compound	symmetry	method	result
Rb2BaGeTe4	P1	ML-r2SCAN+rVV10	cell volume per atom 41.0 Å3/atom
Sr14Al28Ni4PdPt8Au7	Cm	ML-DFT-r2SCAN	θ_D 282 K